Estimates from a network trained on simulations for materials that may not exist (not simulated directly)

At the ML-r2SCAN level, Ag2 Be1 Ge1 O4 (space group No. 7) (at 300 K) shows an isotopically pure lattice thermal conductivity of 1.33 W/(m K).